Machine-learning estimates (not simulated directly):

| Formula | Space group | System | Functional | Estimated gap at face [eV] |
|---|---|---|---|---|
| YPaZr2O8 | I-4 | (110) surface | ML-r2SCAN+U | 3.4 |